Machine-learning estimates for materials that may not exist (not calculations):

Compound & Space group & Functional & R (below E$_g$) \\
\hline
HfO$_9$Si$_3$Sr & P$\bar{6}$c2, No. 188 & ML-DFT-r2SCAN & 0.062 \\
potassium diselenide & P$\bar{6}$2m, #189 & ML-r2SCAN and r2SCAN+rVV10 & 0.09 \\
AgScGeTe4 & I-4 & ML-r2SCAN and r2SCAN+rVV10 & 0.27 \\
LaCrAsO$_6$ & Cc, #9 & ML-DFT-HSE06 & 0.12 \\
Lu9O17 & P-1 & ML-DFT-HSE06 & 0.10 \\
KLi$_6$RuO$_6$ & R$\bar{3}$m, #166 & ML-r2SCAN and HSE06 & 0.10 \\
Mn$_2$GeO$_6$ & P$\bar{3}$1m, #162 & ML-r2SCAN+U and HSE06 & 0.19 \\
SrAg$_2$HfS$_4$ & I222, #23 & ML-DFT-HSE06 & 0.17 \\
Mg$_2$VN$_3$ & P1, #1 & ML-DFT-r2SCAN & 0.18 \\
Ba$_7$CaIr$_2$O$_{12}$ & R32, #155 & ML-PBEsol+U & 0.17 \\
Gd3CdGaS7 & P63 & ML-r2SCAN and HSE06 & 0.19 \\
WSe2O6 & R3 & ML-DFT-HSE06 & 0.12 \\
PbP$_2$O$_6$ & C2/m, #12 & ML-r2SCAN and r2SCAN+rVV10 & 0.08 \\
ordered Ba$_{0.5}$Sr$_{1.5}$Sn & Pmc2$_1$, #26 & ML-DFT-r2SCAN & 0.33 \\
KBr & Fm-3m & ML-r2SCAN and r2SCAN+rVV10 & 0.050 \\
Bi$_2$NiHfO$_6$ & P2$_1$/c, #14 & ML-DFT-HSE06 & 0.17 \\